# Output of a DFT surrogate for known or invented materials (not first-principles results)

[ML-DFT-r2SCAN] LaNiRhSnAl (P4/nmm): resistivity × MFP, worst axis = 24.2 ×10⁻¹⁶ Ω m²
[ML-r2SCAN+SOC] BaScAgS₃ (C2/m): SOC-induced valence-band spin splitting = 0.00 meV